Approximate values from a learned model (not simulated directly):

Crystal, Space group, System, Functional, Remark, Result
B1 O4 V1, P-43n, -, ML-r2SCAN+U, -, average electron effective mass 6 m_0
Cs3 K2 Na5 S15 Si2 Sn3, P1, -, ML-DD-RSH-CAM with spin-orbit coupling, -, predicted VBM–CBM gap 4.9 eV
Ca9 N2 Si3, P-3m1, (10-12) surface plane, ML-r2SCAN, -, vacuum work function 2.5 eV
Hf1 Ir2, I41/amd, -, ML-r2SCAN+rVV10, -, modulus of rigidity 136 GPa
GaTiO3F, P4/m, -, ML-r2SCAN, -, hole eff. mass 2.7 m_0
glassy Ga0.05Ge0.26Sb0.03Te0.14Se0.52, -, -, an ML model of a learned potential, -, density (d) 4.5 g/cm³
Sr0.5Pb0.5Hf0.5Sn0.5O3/Ba0.5Pb0.5HfO3 on CaZrO3(001), -, -, an ML model of a dielectric-dependent hybrid + SOC, this method failed a lab check, conduction band offset ΔE_c (positive if lower in the first layer) -0.3 eV
Ni7SbAs2, I4/mmm, "neutral As vacancy, As-rich", ML-PBEsol, -, defect formation enthalpy ΔH_f 2.5 eV
La1 Pd3 Si2, C2/m, -, ML-r2SCAN, -, predicted VBM–CBM gap 0.0 eV
Cu3PMg2S2, Pmn21, C on P's site, "an ML model of the study of a defect (r2SCAN, against HSE06's band edges)", further charges may be stable, "defect formation energy E_f (E_F at midgap, most favorable chemical potentials) 2.4 eV"
Rb2RuBr6, C2/m, -, ML-r2SCAN+rVV10, -, predicted VBM–CBM gap 0.4 eV
Er3Si5 on Ga2AsSb(001), -, -, ML-r2SCAN, -, specific interfacial energy 0.2 J/m^2
monolayer arsenene on Pt(110), -, -, ML-r2SCAN+rVV10, -, energy per unit area to separate the interface into unrelaxed slabs 2.7 J/m^2
Cd1 Sb1 Si1, C2/m, -, ML-HSE06, -, predicted VBM–CBM gap 0.0 eV
Bi2 O8 V3, C2/m, (001) surface plane, ML-r2SCAN, -, γ_surf 0.4 J/m^2
P2 Pd3 S8, P-3m1, Al_Pd defect, ML-r2SCAN+rVV10 with HSE06 band edges, further charges may be stable, (0/−) thermodynamic transition level above the valence band edge 2.2 eV